Estimates, from a fitted model

For each compound: ML-estimated volume per atom [Å³]; ML-estimated Debye temperature θ_D [kelvin]; ML-estimated room-temperature thermal conductivity [W/(cm K)]
Ca5P12Pt19, 16.59, 230, 0.112
intermetallic LaGaPd, 21.8, 202, 0.089
TiPb2Se2BrO7F, 16.43, 242, 0.0077
AsBrClF, 26.6, 137, 0.0075
Cr2FeRhO6 (P21/c), 9.94, 554, 0.065
Zn3P3C6Br2O12, 17.04, 270, 0.0216
V2H16C3N2O8, 8.32, 386, 0.0180
sodium copper sulfide (NaCuS), 17.22, 323, 0.0155